According to ML-r2SCAN with HSE06 band edges, Nb at the Ti position in thulium titanate [Fd$\bar{3}$m] (optimal growth conditions for forming the defect) (remark: further charges may be stable) has a formation energy with Fermi level in mid gap of -0.15 eV.